Estimates for ideal, clean interfaces

According to ML-estimated r2SCAN+rVV10, the Cu(100) [Fm-3m]/ZnCr<sub>2</sub>O<sub>4</sub>(100) [Fd-3m] interface (remark: this method failed a lab check: work of separation) has an ideal work of separation (W<sub>sep</sub>) of 1.99 J/m^2.
At the ML-estimated r2SCAN+rVV10 level, the Sn(100)/Sr-terminated SrMoO<sub>3</sub>(001) (cubic perovskite structure) interface (remark: this method has passed no lab check, and failed one on pairs that react) shows a separation work of 0.99 J/m^2.
At the ML-estimated r2SCAN+rVV10 level, I4/mmm Mn2Au(001) on Pm-3m SrMg(100) shows an ideal work of separation (W<sub>sep</sub>) of 2.29 J/m^2.
At the ML-estimated r2SCAN+rVV10 level, the BeAl<sub>2</sub>O<sub>4</sub>(100) [Pnma]/MoTe<sub>2</sub>(0001) [P6<sub>3</sub>/mmc] interface shows an ideal work of separation (W<sub>sep</sub>) of 0.48 J/m^2.